Machine-learning estimates, not calculations

[ML-HSE06] sapphire (Al2O3), Se on the O site paired with a missing Al atom: association energy for Se_O(+2) + v_Al(+2) → Se_O–v_Al(+4) = 5.48 eV
[surrogate HSE06] α-Ge, O_Ge-O_i complex: binding energy for E_F pinned at the valence band's top = 0.95 eV